## Fm-3m Al(100) on F-43m Li2AgSb(110)
ML-r2SCAN+rVV10 with HSE06 band edges results
remark: this method failed a lab check
barrier height ΦBn: 0.78 eV

## SiC (P63mc), P on Si's site
an ML model of the study of a defect (r2SCAN, against HSE06's band edges) results
remark: further charges may be stable
defect formation energy for a midgap Fermi level, minimized over the allowed atomic chemical potentials: 0.05 eV

## tetragonal Nb11O50As9 (P-4, No. 81)
ML-hybrid DFT (HSE06) results
estimated electronic band gap: 4.36 eV

## hexagonal RuTi2Se4 (P61, No. 169)
ML-r2SCAN+rVV10 results
estimated electronic band gap: 0.00 eV

## tetragonal SnAl2Ru3 (P4/mmm, No. 123)
ML-DFT (r2SCAN) results
plasma energy ħω_p: 6.43 eV

## cubic ErRbCs2F6 (Fm-3m, No. 225)
ML-evGW0 results
remark: 4f levels left out
estimated electronic band gap: 10.89 eV

## rhombohedral cesium calcium fluoride (R-3m, No. 166)
ML-r2SCAN+U and HSE06 results
high-frequency dielectric constant: 2.13

## tetragonal Ag5K3F16 (P422, No. 89), (100) surface
ML-DFT (r2SCAN) results
surface energy γ: 0.26 J/m²

## amorphous In38Sb34Zn28 oxide
ML-r2SCAN+rVV10 results
remark: a learned potential made the glass
dens.: 6.35 g/cm³

## gallium aluminum oxide glass (Ga0.57Al0.43O1.5)
ML-DFT (r2SCAN) results
remark: a learned potential made the glass
estimated Eg including tail states: 3.43 eV

## CdxZn1−xO (x = 0.0625)/InSb on a (0001) GaN substrate
ML-HSE06 + SOC results
remark: this method failed a lab check
ΔEc (second layer relative to the first layer): -0.20 eV

## As–Sb–Te glass (27 at.% As, 17 at.% Sb and 56 at.% Te)
ML-r2SCAN+rVV10 results
remark: a learned potential made the glass
elastic modulus (E): 20.6 GPa

## ScMn2(111) (Fd-3m) with a cubic Cs(111) overlayer
ML-r2SCAN+rVV10 results
remark: this method failed a lab check
ideal work of separation: 0.82 J/m²

## Fm-3m Al(111) on C2/c SrAl4O7(001)
ML-r2SCAN+rVV10 with HSE06 band edges results
remark: this method failed a lab check
barrier height ΦBn: 1.56 eV

## amorphous Zn77Sn16Al7 oxide
ML-r2SCAN+rVV10 results
remark: a learned potential made the glass
elastic modulus (E): 103 GPa

## cubic CrNaK2Cl6 (Fm-3m, No. 225)
ML-r2SCAN+U results
estimated electronic band gap: 2.81 eV